| formula | symmetry | system | functional | remark | result |
|---|---|---|---|---|---|
| LaPt5/GaN(0001) stack | - | - | ML-r2SCAN | - | interfacial energy per unit area (γ_int) 1.0 J m-2 |
| MnTiLuCa2PO9 | P-1 | - | ML-HSE06 | - | predicted band-gap energy 3.3 eV |
| Ni12Sr2S7 | P-6 | (10-10) surface | ML-RPBE | - | RPBE adsorption energy of CO -1.5 eV |
| Re10S14O21 | P21/c | - | ML-r2SCAN | - | predicted band-gap energy 1.5 eV |
| Ba0.5Sr0.5ZrO3/BiLuO3 heterojunction, strained to PrScO3 (001) | - | - | an ML model of a dielectric-dependent hybrid with spin–orbit coupling | this method failed a lab check | conduction band lineup (BiLuO3 measured from Ba0.5Sr0.5ZrO3) -0.5 eV |
| CrSrAs2O8 | P-1 | - | ML-HSE06 | - | predicted band-gap energy 2.4 eV |
| In(101) on RhSi(110) (FeSi structure) | - | - | ML-r2SCAN+rVV10 | this method failed a lab check | interface separation energy 1.7 J m-2 |
| SrN2O6(100)/ZnGa2O4(100) | - | - | ML-r2SCAN+rVV10 with HSE06 band edges | - | valence band lineup (SrN2O6 measured from ZnGa2O4) -0.3 eV |
| In0.25Ga0.75As0.0625Sb0.9375/InAlSb (In content 43.75%) heterojunction, strained to InP (001) | - | - | ML-HSE06 with spin–orbit coupling | this method failed a lab check | valence band lineup (In0.25Ga0.75As0.0625Sb0.9375 measured from In0.4375Al0.5625Sb) 0.2 eV |
| ScMn | I41/amd | - | ML-r2SCAN | - | bulk modulus B 61 GPa |
| orthorhombic perovskite strontium hafnium oxide | Pnma | migration of the O vacancy, ion charge: -2, path: the easiest | ML-r2SCAN on a learned potential's paths | - | diffusion barrier 0.6 eV |
| Ag3SeF | R3 | - | ML-HSE06 | - | predicted band-gap energy 1.1 eV |